Here we consider P212121 RbPW2O9, which has an ML-estimated dielectric constant of 8.4. Here we consider P-3c1 Ta2Cu4O9, which has an ML-estimated dielectric constant of 20.3.